Estimated by a model fitted to DFT

- orthorhombic V₆Si₅ (010) on top of cubic ZrC (100): surrogate r2SCAN+rVV10 work of separation 2.99 J/m²
- tetragonal AgAlS₂ (101) on top of cubic Ge (100): surrogate r2SCAN+rVV10 work of separation 0.89 J/m²
- I4/mcm Ta2Ni(110) on Pnma SrCO3(100): surrogate r2SCAN+rVV10 (remark: this method failed a lab check: work of separation) work of separation 1.54 J/m²
- tetragonal MnIr (110) on top of cubic TiRu (111): surrogate r2SCAN+rVV10 work of separation 4.56 J/m²
- orthorhombic HfSi₂ (010) on top of rhombohedral ZnTiO₃ (0001): surrogate r2SCAN+rVV10 (remark: this method failed a lab check: work of separation) work of separation 1.85 J/m²
- L12 CuAu₃ (111) on top of L21 Co₂MnSn (100): surrogate r2SCAN+rVV10 work of separation 3.2 J/m²
- orthorhombic InI (001) on top of cubic AlAs (110): surrogate r2SCAN+rVV10 work of separation 0.52 J/m²
- cubic NdB₆ (111) on top of cubic ScAl₃ (111): surrogate r2SCAN+rVV10 work of separation 2.83 J/m²
- cubic ScS (100) on top of tetragonal WO₃ (001): surrogate r2SCAN+rVV10 (remark: this method failed a lab check: work of separation) work of separation 1.42 J/m²
- orthorhombic PtSi (100) on top of β′-NbRu (101): surrogate r2SCAN+rVV10 work of separation 3.95 J/m²
- η′-Cu₆Sn₅ (110) on top of tetragonal AgGaS₂ (110): surrogate r2SCAN+rVV10 (remark: this method failed a lab check: work of separation) work of separation 1.09 J/m²
- Pb(111) on Li2O(111) (antifluorite structure): surrogate r2SCAN+rVV10 (remark: this method failed a lab check: a work of adhesion's change between two substrates) work of separation 0.35 J/m²
- Fm-3m NaCl(110) on Fm-3m NaI(110): surrogate r2SCAN+rVV10 work of separation 0.27 J/m²
- orthorhombic CsS (101) on top of rhombohedral RbTbSe₂ (101̄4): surrogate r2SCAN+rVV10 work of separation 0.38 J/m²
- monoclinic TaAs₂ (201̄) on top of fcc Au (100): surrogate r2SCAN+rVV10 work of separation 1.9 J/m²
- cubic LaPd₃ (100) on top of rhombohedral Bi (011̄5): surrogate r2SCAN+rVV10 work of separation 2.02 J/m²
- Fd-3m ZnAl2S4(110) on R-3m RbTmS2(0001): surrogate r2SCAN+rVV10 work of separation 0.35 J/m²
- tetragonal Sr₄As₂O (001) on top of tetragonal Ba₃In₂O₆ (001): surrogate r2SCAN+rVV10 work of separation 0.9 J/m²
- Pm-3m HoTl(110) on Cmcm DyCl3(021): surrogate r2SCAN+rVV10 (remark: this method failed a lab check: work of separation) work of separation 1.14 J/m²
- C2/c Ta2O5(100) on P3221 SiO2(10-11): surrogate r2SCAN+rVV10 work of separation 2.06 J/m²
- WC-type MoP (101̄0) on top of cubic ScNiSb (110): surrogate r2SCAN+rVV10 (remark: this method failed a lab check: work of separation) work of separation 2.18 J/m²
- hexagonal CdS (0001)A on top of rhombohedral Bi₂Se₃ (0001): surrogate r2SCAN+rVV10 work of separation 0.28 J/m²
- monoclinic Ga₂O₃ (100) on top of pyrite-type RuSe₂ (100): surrogate r2SCAN+rVV10 work of separation 0.48 J/m²
- Ni (001) on top of FeB-type TiSi (001): surrogate r2SCAN+rVV10 (remark: this method has passed no lab check, and failed one on pairs that react) work of separation 4.15 J/m²